These calculated values have been blurred a little, so none is exact.

Entry for Sn_i migration in wurtzite OZn (+2 charge state): approximate r²SCAN 2D migration barrier in the (0 0 1) plane = 1.1 eV.
For P_Si-F_i in low quartz (O2Si) (remark: P_Si–F_i(0) is lower with its parts further apart; F_i can rearrange into a lower defect), the approximate HSE06 pairing energy (energy cost of separating the pair) for neutral defects is 5.61 eV.
Applied to a β-(AlxGa1−x)2O3 (x = 0.125)/β-Al1.25In0.5Ga0.25O3 heterostructure, (001) orientation, at the in-plane lattice constant of β-Al1.25In0.5Ga0.25O3, approximate dielectric-dependent hybrid + SOC gives the CBO (second layer − the first layer) as about 0.11 eV.
For the E_seg per defect for a Σ5(310) grain boundary in Mo with O in hole 1, the approximate r²SCAN (VASP, on a learned potential's structure, cutoff ev: 450, mesh ang: 32, semicore: True) value is -2.16 eV.
The approximate r²SCAN result for the energy of the highest saddle point for an impurity jump of O migration by the vacancy mechanism in SiC (F-43m, 3C, on C's site, paired with a vacancy of C, charge +2) is about 2.51 eV.
If approximate HSE06 + SOC is used for ZnS0.0625Te0.9375/Cd0.125Mg0.875Se on ZnS0.0625Te0.9375(001), the resulting CBO (second layer − the first layer) is -0.40 eV.
For N_O-Zr_Al in alpha-Al2O3 (R-3c), the ε(+/2+) − Ev expected from approximate PBE0 is about 2.23 eV.
For Ge_Al-Vac_Al in wurtzite AlN (P63mc), the Ec − ε(2-/-) expected from approximate HSE06 is 3.0 eV.
For Pnma Ca2GeO4(010) on F-43m ZnS(110), the CBO (film − the substrate) at the approximate r²SCAN+rVV10 with HSE06 band edges level of theory is 1.25 eV.
Density functional theory with approximate r²SCAN puts the minimum computed energy of the pair at 4.47 Å relative to the pair at its shortest separation (total charge -2) for Ca on Ga's site next to Zn on Ga's site in β-Ga2O3 (C2/m) at -0.10 eV.
Approximate r²SCAN with HSE06 band edges predicts the Schottky barrier height for electrons for the interface between α-FeSi2 and N-terminated diamond(001) (remark: this method failed its lab check) to be about 2.59 eV.
Next is As on the Si site neighboring vanadium on the Si site in 4H-CSi, where approximate r²SCAN puts the pairing energy (energy cost of separating the pair) for As_Si^• + vanadium_Si^× → (As_Si–vanadium_Si)^• at 0.07 eV.
Entry for HfC(110) (rock salt structure) covered by Sn(100): approximate r²SCAN+rVV10 ideal work of separation = about 2.86 J/m^2.
Turning to As_Si-Ga_Si in α-quartz O2Si, the approximate HSE06 pairing energy (energy cost of separating the pair) for neutral defects amounts to about 4.84 eV.
The approximate HSE06 data give the pairing energy (energy cost of separating the pair) for Si_Sc^• + H_i^• → (Si_Sc–H_i)^•• for Si_Sc-H_i in cubic O3Sc2 (Ia-3) as about -0.10 eV.
In the approximate r²SCAN+rVV10 with HSE06 band edges description of 1L-ZrNBr/1L-PtSSe (remark: this method failed a lab check: barrier for holes), the VBO (bottom layer − the top layer) is about 1.15 eV.
[approximate r²SCAN+rVV10] The ideal work of separation for P-1 HfZrO4(001) [baddeleyite (001)] on Cmce Bi2TeO6(010) is about 2.5 J/m^2.
Based on approximate HSE06, the pairing energy (energy cost of separating the pair) for neutral defects for Ca_La-Hf_Al in rhombohedral perovskite AlLaO3 is estimated at about 5.3 eV.
